Machine-learning estimates, not calculations

compound	method	remark	W_sep [J m⁻²]
AgBr(100)/BaHCl(001)	surrogate r²SCAN+rVV10	-	0.36
Pm-3m NbIr3(111) on P42/mnm CoF2(101)	surrogate r²SCAN+rVV10	this method failed a lab check: work of separation	1.61
P42/mnm MoO2(100) on P4/mbm Hf3Ge2(100)	surrogate r²SCAN+rVV10	-	2.74
TaN(10-10) [P-62m]/MoP(0001)	surrogate r²SCAN+rVV10	-	4.81
Tc(0001)/ZrNi3(0001)	surrogate r²SCAN+rVV10	-	4.88
HfC(100)/NbIr(100)	surrogate r²SCAN+rVV10	-	3.8
Pnnm CrB4(101) on Im-3m Mo(111)	surrogate r²SCAN+rVV10	-	4.36
P-6m2 WN(0001) on P-31c Ti3O(10-10)	surrogate r²SCAN+rVV10	-	5.22
Au(111)/Cu3Al(001)	surrogate r²SCAN+rVV10	-	2.69
hexagonal YSi2(10-10)/Rb3AuO(110)	surrogate r²SCAN+rVV10	this method failed a lab check: work of separation	0.37
Pbcn V2C(010) on Pnma Pd3B(110)	surrogate r²SCAN+rVV10	-	4.19
Pm-3m LaMg(110) on Pmmn TaNi3(001)	surrogate r²SCAN+rVV10	-	3.38
Pm-3m LaSn3(111) on P-3m1 Ni2In3(0001)	surrogate r²SCAN+rVV10	-	1.56
LaMg2(111)/TaC(100)	surrogate r²SCAN+rVV10	-	2.12
Rh(111) on a WB(112) (α-MoB type) substrate	surrogate r²SCAN+rVV10	this method has passed no lab check, and failed one on pairs that react	4.76
Al(111) on a V-terminated V2AlC(0001) (211 MAX type) substrate	surrogate r²SCAN+rVV10	this method has passed no lab check, and failed one on pairs that react	4.38